# Machine-learning estimates

We ran ML-r2SCAN shifted to the HSE06 gap on Li2AgF4 in P21/c and found that its optical absorption edge at 1 μm⁻¹ (direct transitions only) is 3.22 eV. We ran ML-r2SCAN shifted to the HSE06 gap on Mn2Na2C6N3O3 in C222 and found that its optical absorption edge at 1 μm⁻¹ (direct transitions only) is 3.37 eV.